Estimates for ideal, clean interfaces

fcc Pt(111) with a cubic DyH2(110) overlayer was studied in estimated r²SCAN+rVV10, where its ideal work of separation (W_sep) equals 3.4 J m⁻².
C49 ZrSi2(010) with a cubic LaRh2(110) overlayer was studied in estimated r²SCAN+rVV10, where its ideal work of separation (W_sep) equals 4.4 J m⁻².
C15 HfMo2(110) with a tetragonal Zr3Si(110) overlayer was studied in estimated r²SCAN+rVV10, where its ideal work of separation (W_sep) equals 4.5 J m⁻².
Within estimated r²SCAN+rVV10, cubic CeO2(111) with a monoclinic Pt3Si(11-1) overlayer (remark: this method failed a lab check: work of separation) is found to have an ideal work of separation (W_sep) of 1.6 J m⁻².
orthorhombic V3B4(112) with a cubic NdSe(100) overlayer was studied in estimated r²SCAN+rVV10, where its ideal work of separation (W_sep) equals 2.1 J m⁻².
Within estimated r²SCAN+rVV10, D03 Fe3Si(111) with a fcc Al(100) overlayer is found to have an ideal work of separation (W_sep) of 3.4 J m⁻².
Within estimated r²SCAN+rVV10, tetragonal FeGa3(101) with an anti-ThCr2Si2-type La2BiO2(103) overlayer (remark: this method failed a lab check: work of separation) is found to have an ideal work of separation (W_sep) of 1.4 J m⁻².
Ag(001) on LaAlO3(11−20) (rhombohedral perovskite structure) was studied in estimated r²SCAN+rVV10 (remark: this method failed a lab check: a work of adhesion's change between two substrates), where its separation work equals 0.8 J m⁻².
Within estimated r²SCAN+rVV10, zircon-type HfSiO4(101) with an orthorhombic FeAl6(100) overlayer (remark: this method failed a lab check: work of separation) is found to have an ideal work of separation (W_sep) of 1.9 J m⁻².
C2/m ZnV2O6(10-1) on Pnma GeS(100) was studied in estimated r²SCAN+rVV10, where its ideal work of separation (W_sep) equals 0.5 J m⁻².
rutile RuO2(110) with a cubic FeRh(110) overlayer was studied in estimated r²SCAN+rVV10, where its ideal work of separation (W_sep) equals 3.8 J m⁻².
tetragonal WSi2(001) with a cubic CoSi2(111) overlayer was studied in estimated r²SCAN+rVV10, where its ideal work of separation (W_sep) equals 3.2 J m⁻².
cubic BaTe(100) with a hexagonal Pt2Ge(10-11) overlayer was studied in estimated r²SCAN+rVV10 (remark: this method failed a lab check: work of separation), where its ideal work of separation (W_sep) equals 1.2 J m⁻².
Cmcm Pd3S(001) on Pbcn Mo2C(010) was studied in estimated r²SCAN+rVV10, where its ideal work of separation (W_sep) equals 3.5 J m⁻².
Within estimated r²SCAN+rVV10, Fm-3m ZrB12(100) on Fm-3m KF(100) (remark: this method failed a lab check: work of separation) is found to have an ideal work of separation (W_sep) of 0.7 J m⁻².
tetragonal FeNi(001) with a tetragonal Cr5B3(101) overlayer was studied in estimated r²SCAN+rVV10, where its ideal work of separation (W_sep) equals 5.4 J m⁻².
antifluorite Rh2P(100) with a fcc Cu(111) overlayer was studied in estimated r²SCAN+rVV10, where its ideal work of separation (W_sep) equals 3.7 J m⁻².
Within estimated r²SCAN+rVV10, Ca(111) on top of Mo-terminated SrMoO3(001) (remark: this method has passed no lab check, and failed one on pairs that react) is found to have a separation work of 2.1 J m⁻².
CoAl(110) on TaB(101) (CrB structure) was studied in estimated r²SCAN+rVV10 (remark: this method has passed no lab check, and failed one on pairs that react), where its separation work equals 3.9 J m⁻².
Cmcm ScGe(001) on Pm-3m TmMg(100) was studied in estimated r²SCAN+rVV10, where its ideal work of separation (W_sep) equals 2.4 J m⁻².
Ca(001) on top of InTaO4(010) was studied in estimated r²SCAN+rVV10 (remark: this method failed a lab check: a work of adhesion's change between two substrates), where its separation work equals 2.7 J m⁻².
Within estimated r²SCAN+rVV10, Ga(010) on ZrO2(100) (polar orthorhombic hafnia structure) (remark: this method failed a lab check: a work of adhesion's change between two substrates) is found to have a separation work of 0.9 J m⁻².
Pm-3m Ti3AlN(111) on Fm-3m Tl2PtCl6(111) was studied in estimated r²SCAN+rVV10 (remark: this method failed a lab check: work of separation), where its ideal work of separation (W_sep) equals 2.4 J m⁻².
Within estimated r²SCAN+rVV10, Fm-3m PtSn2(111) on P-3m1 La2O3(0001) (remark: this method failed a lab check: work of separation) is found to have an ideal work of separation (W_sep) of 0.6 J m⁻².